Surrogate-model predictions

ML-estimated HSE06 gives substitutional As on the Hf site complexed with substitutional La on the Hf site (As_Hf–La_Hf) in ferroelectric orthorhombic hafnium oxide a complex binding energy for neutral defects (isolated defects minus complex) of 3.52 eV.
ML-predicted HSE06 gives the complex formed by a substitutional B impurity at the Zn site and a substitutional N impurity at the O site in wurtzite ZnO (space group P63mc) a complex binding energy for B_Zn• + N_O•• -> (B_Zn-N_O)••• (isolated defects minus complex) of 0.58 eV.
ML-estimated HSE06 gives substitutional Mg on the Si site complexed with substitutional Sc on the Si site (Mg_Si–Sc_Si) in 3C-silicon carbide (space group F-43m, #216) a complex binding energy for Mg_Si′ + Sc_Si′ -> (Mg_Si-Sc_Si)′′ (isolated defects minus complex) of -0.25 eV.
estimated r²SCAN predicts that the Fe–vacancy pair moving on the Al sublattice in θ-alumina (space group C2/m, #12) (singly negative) has a migration barrier of 2.96 eV.
surrogate HSE06 predicts that Zr migration by the vacancy mechanism in GaSb (space group F-43m) (zinc-blende, on Ga's site, paired with a vacancy of Ga, charge +1) has a migration barrier of 2.02 eV.
estimated HSE06 predicts that substitutional Sb on the Al site complexed with a Co interstitial (Sb_Al–Co_i) in wurtzite aluminum nitride (space group P6_3mc, #186) (remark: shallow levels aren't counted) has a (3+/4+) transition level above the valence band of 0.78 eV.
estimated HSE06 predicts that Br on O's site next to interstitial F in β-Ga2O3 (space group C2/m) has a complex binding energy for neutral defects (isolated defects minus complex) of 3.62 eV.
ML-HSE06 predicts that substitutional P on the Si site complexed with substitutional Y on the Si site (P_Si–Y_Si) in sinoite (disilicon dinitride oxide) has a complex binding energy for P_Si′′′ + Y_Si′ -> (P_Si-Y_Si)′′′′ (isolated defects minus complex) of -1.07 eV.
ML-estimated HSE06 predicts that a F interstitial complexed with a N interstitial (F_i–N_i) in cubic indium oxide (remark: shallow levels aren't counted) has a (0/+) donor level below the conduction band of 0.92 eV.
ML-predicted HSE06 predicts that Al on C's site next to Au on C's site in C (space group Fd-3m) has a complex binding energy for neutral defects (isolated defects minus complex) of 4.2 eV.
ML-estimated r²SCAN predicts that W migration by the interstitial mechanism in ZrO2 (space group P42/nmc) (tetragonal, charge 0) has a migration barrier of 2.37 eV.
estimated HSE06 predicts that S on O's site next to interstitial F in rutile SnO2 (space group P42/mnm) (remark: shallow levels aren't counted) has a (3+/5+) transition level below the conduction band of 1.93 eV.
surrogate HSE06 predicts that interstitial Mn diffusion in rocksalt magnesium oxide (space group Fm-3m, #225) (net charge 0) has a migration barrier of 0.26 eV.
ML-predicted HSE06 gives substitutional In on the Ga site complexed with a vanadium interstitial in hexagonal gallium nitride a complex binding energy for In_Ga× + vanadium_i• -> (In_Ga-vanadium_i)• (isolated defects minus complex) of 0.16 eV.
ML-predicted HSE06 gives C on O's site next to interstitial H in anatase TiO2 (space group I41/amd) (remark: shallow levels aren't counted) a (+/3+) transition level above the valence band of 3.01 eV.
surrogate HSE06 predicts that a substitutional Al atom complexed with a Cl interstitial (Al_Si–Cl_i) in silicon-I has a complex binding energy for Al_Si′ + Cl_i• -> (Al_Si-Cl_i)× (isolated defects minus complex) of 1 eV.
ML-predicted HSE06 gives substitutional Se on the O site complexed with substitutional Si on the La site (Se_O–Si_La) in hexagonal lanthanum oxide a complex binding energy for Se_O× + Si_La′ -> (Se_O-Si_La)′ (isolated defects minus complex) of 1.11 eV.
surrogate HSE06 predicts that substitutional Ta on the B site complexed with a vacancy on the B sublattice (Ta_B–V_B) in cubic boron nitride (remark: shallow levels aren't counted) has a (2−/−) double acceptor level above the valence band of 4.74 eV.
ML-predicted HSE06 predicts that substitutional B on the Si site complexed with a Be interstitial (B_Si–Be_i) in quartz (silica) (space group P3_221, #154) has a complex binding energy for B_Si′ + Be_i× -> (B_Si-Be_i)′ (isolated defects minus complex) of 0.41 eV.
estimated HSE06 gives Al migration by the interstitial mechanism in HfSiO4 (space group I41/amd) (zircon-type, charge -1) a migration barrier of 0.98 eV.
ML-predicted HSE06 gives Hf migration by the interstitial mechanism in Ge (space group Fd-3m) (diamond-cubic, charge +2) a migration barrier of 1.47 eV.
ML-r²SCAN gives Se migration by the vacancy mechanism in Sc2O3 (space group Ia-3) (bixbyite, on O's site, paired with a vacancy of O, charge 0) a migration barrier of 3.13 eV.